Neural-network predictions

[ML-r2SCAN+rVV10] BL MgAl2Se4 (remark: this method failed a lab check): separation work = 0.234 J/m2
[ML-r2SCAN+rVV10] BL Sb2MgTe4 (remark: this method failed a lab check): separation work = 0.305 J/m2
[ML-r2SCAN+rVV10] BL CrOI (remark: this method failed a lab check): separation work = 0.265 J/m2
[ML-r2SCAN+rVV10] BL NbRuAs4 (remark: this method failed a lab check): separation work = 0.444 J/m2
[ML-r2SCAN+rVV10] BL KC2H3O3 (remark: this method failed a lab check): separation work = 0.223 J/m2
[ML-r2SCAN+rVV10] BL NaTaCl6 (remark: this method failed a lab check): separation work = 0.217 J/m2
[ML-r2SCAN+rVV10] BL Nb2S6Br (remark: this method failed a lab check): separation work = 0.274 J/m2
[ML-r2SCAN+rVV10] bilayer Zr5P2Te4 (remark: this method failed a lab check): separation work = 0.381 J/m2
[ML-r2SCAN+rVV10] BL BiSe2 (remark: this method failed a lab check): separation work = 0.338 J/m2
[ML-r2SCAN+rVV10] bilayer In2Te5 (space group 15) (remark: this method failed a lab check): separation work = 0.283 J/m2
[ML-r2SCAN+rVV10] BL MoCdTeO6 (remark: this method failed a lab check): separation work = 0.552 J/m2
[ML-r2SCAN+rVV10] BL CdTiBr6 (remark: this method failed a lab check): separation work = 0.216 J/m2
[ML-r2SCAN+rVV10] BL SrBr2 (remark: this method failed a lab check): separation work = 0.219 J/m2
[ML-r2SCAN+rVV10] bilayer TaTcTe4 (remark: this method failed a lab check): separation work = 0.346 J/m2
[ML-r2SCAN+rVV10] bilayer Fe3S4 (remark: this method failed a lab check): separation work = 0.381 J/m2
[ML-r2SCAN+rVV10] bilayer LiReO2H4 (remark: this method failed a lab check): separation work = 0.462 J/m2